Estimates, from a fitted model

# ML-estimated formation enthalpy [eV/atom]; ML-estimated modulus of elasticity [GPa]; ML-estimated highest phonon frequency [cm-1]; ML-estimated volume per atom V₀ [Å³]
B₂Se₃ -0.23, 29.6, 903, 22.0
Tm3Hf3Fe2Ni6 -0.46, 142, 260, 16.36
Cs₂SBr₆ -1.0, 17.8, 305, 33.8
SmBiSeCl4 -1.7, 36.0, 276, 27.5
IrBe₂O₄ -2.1, 238, 941, 8.93
SmCo₀.₉₄Sn₀.₀₆O₂.₉₈₂ -2.6, 224, 667, 10.75
Fe₃Yb -0.05, 123, 282, 15.06
LaRbGe₃F₁₆ -3.1, 33.9, 693, 15.16
OsI4 -0.05, 21.3, 227, 35.8
Zn₂Y₂O₅ -3.0, 155, 654, 13.22
In0.9Ga0.1PO4 -2.4, 126, 1174, 12.02
CuFe₂ 0.09, 153, 288, 12.05
Ga₂Ti₇Se₆ -1.1, 136, 322, 17.70
Pd₄Au -0.04, 133, 200, 15.19
KMo2.268Li3.402 0.16, 27.8, 407, 23.3
HfAl₁.₄₈Zn₁.₅₂ (space group No. 221) -0.44, 181, 314, 16.57
ZrSb -0.9, 140, 227, 23.9
Rh3Sn -0.33, 209, 222, 15.06
BiSnCl (space group P3m1) -0.54, 30.5, 178, 30.8
Nb₅V₂ (space group No. 12) -0.02, 98, 262, 16.99
Mg2C -0.06, 196, 405, 13.51
Ge3As2 (space group Fm-3m) -0.03, 108, 200, 20.5
CHg₂ 0.75, 48.1, 495, 18.77
Na3N2ClO8 -0.9, 31.4, 1472, 13.45
Ti₀.₃₃Si₀.₆₇O₂ -3.2, 178, 1137, 11.81
K₂La 0.09, 6.4, 131, 61.4
EuAl₃.₆Ga₀.₄ (space group No. 139) -0.36, 89, 336, 21.3
NiSiO₃ -2.4, 200, 1001, 10.12
Rb2SBr6 (space group Fm-3m) -1.0, 19.9, 306, 31.6
Na₂PrF₅ -3.7, 71, 453, 13.73
In3La4 -0.55, 55, 146, 31.9
TeS₂ 0.00, 30.1, 376, 26.2